Machine-learning estimates, not calculations

1. PdTe(10-11) (P6_3/mmc) on Hf2Ge(101) (I4/mcm): estimated r2SCAN+rVV10 work of separation 2.57 J/m2